crystal	space group	functional	result
B4GaNP4	R3m, no. 160	ML-DD-r2SCANH	estimated VBM–CBM gap 1.9 eV
O6PaRbU	P2, no. 3	ML-r2SCAN meta-GGA	ΔEf -3.3 eV atom⁻¹
Al5Pd4RhY2	Imm2, no. 44	ML-r2SCAN meta-GGA	ΔEf -0.9 eV atom⁻¹
NdCr4Ga8	I4/mmm	ML-r2SCAN meta-GGA	plasma frequency ωp 2.2 eV